Machine-learning estimates, not calculations

monoclinic HfO2, nearest-neighbor pair of an extra, interstitial Hf atom and Al substituting for Hf
functional: ML-predicted HSE06
binding energy (positive if they attract) (Al_Hf(-1) + Hf_i(+1) → Al_Hf–Hf_i(0)): 1.32 eV